Within ML-DFT (r2SCAN), the (110) surface of Ni5Al4Si4 [P-43m] is found to have a surface formation energy of 1.62 J/m2.
a film of Li(110) on BaWO$_4$(001) was studied in ML-r2SCAN+rVV10 with HSE06 band edges, where its n-type barrier height equals 0.85 eV.
a film of Zr(0001) on rutile-type GeO$_2$(101) was studied in ML-r2SCAN+rVV10 with HSE06 band edges, where its n-type barrier height equals 0.43 eV.
Dy2Ru2BeSi3 [Amm2] was studied in ML-DFT (r2SCAN) (remark: 4f levels left out), where its predicted E$_g$ equals 0.00 eV.
Within ML-HSE06+D3, MgCuTe$_2$ [P$\bar{1}$, #2] is found to have a predicted E$_g$ of 0.10 eV.
Within ML-r2SCAN with hybrid band edges, amorphous Sc0.9Zn0.1O1.45 on monolayer MoSe2 (remark: a learned potential made the glass; this method failed a lab check) is found to have an electron tunneling barrier of 2.36 eV.
Within ML-r2SCAN+rVV10, CaLaCuSe2S [Cmcm] (at 300 K) is found to have a κ$_L$ (isotopically pure) of 1.80 W m⁻¹ K⁻¹.
Within ML-hybrid DFT (HSE06), the (11$\bar{1}$) KGeICl$_2$ surface [P2$_1$/m, #11] (from the bulk band edges) is found to have an ionization energy of 6.08 eV.